Ba6 In7 Sc6 Sn1 in Cmcm
functional: ML-r2SCAN
bulk modulus B<sub>0</sub>: 34.2 GPa